BiZnO2F (space group P4mm), (102) surface by ML-r2SCAN+rVV10 -> surface energy 0.84 J/m2
HfZr₃W₂Re₆ (space group P3m1), (0001)-oriented surface by ML-r2SCAN meta-GGA -> surface energy 3.03 J/m2